Rough figures, taken from calculations and perturbed at random.

Approximate HSE06 puts the association energy (neutral defects, positive means attraction) for B on C's site next to interstitial H in C (Fd-3m) at about 4.4 eV.
In the approximate r2SCAN description of the C-Hf pair (C(O)–Hf(Zr)) in m-zirconia, the metastable (+/2+) charge transition level above the VBM is 2.30 eV.
The approximate HSE06 number for the (0/2+) charge transition level above the VBM of the Cd-Ga pair (Cd(Ga)–Gaᵢ) in alpha-gallium nitride is 2.30 eV.
Turning to zinc substituted for germanium or silicon at the interface of Si₀.₅Ge₀.₅ grown on Si(111) (1.95×10¹⁴ cm⁻²) (remark: the alloy is an ordered stand-in), the approximate r2SCAN dopant energy on the Ge sublattice deep inside Si₀.₅Ge₀.₅, relative to the primary interface site amounts to 0.03 eV.
We consider the P-vacancy pair (P(Ge)–V(Ge)) in α-quartz germanium dioxide (P3₁21, trigonal) (remark: P_Ge–v_Ge(-3) may not be converged; P_Ge–v_Ge can rearrange into a lower defect), for which the approximate HSE06 (3-/-) charge transition level below the CBM is 0.7 eV.
Within the approximate HSE06 approximation, the (-/+) charge transition level above the VBM for O-site F in hafnium oxide (HfO₂) (Pca2₁, orthorhombic) takes the value about 5.07 eV.
Evaluating the conduction-band offset (GaAs₀.₁₈₇₅Sb₀.₈₁₂₅ minus MgS₀.₂₅Se₀.₇₅) for the MgSe₀.₇₅S₀.₂₅/GaSb₀.₈₁₂₅As₀.₁₈₇₅ heterojunction (substrate: InP(110)) (remark: this method failed a lab check: barrier for electrons) with approximate HSE06 + spin-orbit coupling gives -0.15 eV.
For LaCuOSe(100) [P4/nmm] on top of BaHCl(101) [P4/nmm], we find the approximate r2SCAN+rVV10 W_sep to be about 0.38 J m⁻².
Property: association energy (neutral defects, positive means attraction); system: the Li-Zn pair (Li(Ga)–Zn(Ga)) in β-gallium oxide; approximate HSE06 value: about 0.37 eV.
The approximate r2SCAN+rVV10 with HSE06 band edges value of the valence-band offset (MoSeTe minus PtTe₂) for a PtTe₂/MoSeTe heterobilayer (remark: this method failed a lab check: barrier for holes) is about -0.28 eV.
When Sbᵢ migration in tin monoxide (SnO) (P4/nmm, tetragonal, tetragonal, 1- charge state) is treated with approximate r2SCAN, the activation barrier for 3D migration (upper bound) is about 1.5 eV.
Estimated migration barrier in the (0 0 1) plane for Sᵢ migration in yttrium oxyfluoride (YOF) (R-3m, rhombohedral, rhombohedral, 2- charge state) (remark: In r2SCAN a form with the displaced host atom further from the guest, or the host further rearranged, lies up to 0.2 eV below the lowest compact form) (approximate HSE06): 0.76 eV.
For Bi in place of N at the interface of Al0.25Ga0.75N on GaN(0001) (0.95×10¹⁴ per cm²), approximate r2SCAN gives the segregation energy E_seg from the GaN interior as -0.03 eV.
Checked the approximate HSE06 association energy (Mg(In)′ + Hᵢ• ⇌ (Mg(In)–Hᵢ)×, positive means attraction) for the Mg-H pair (Mg(In)–Hᵢ) in zinc-blende indium phosphide and got about 0.52 eV.
Turning to a Rh(110) contact to 1L phosphorene (remark: the sheet didn't stay whole; this method failed a lab check: a barrier's change between two contacts, against spectra), the approximate r2SCAN+rVV10 with HSE06 band edges n-SBH amounts to 0.7 eV.
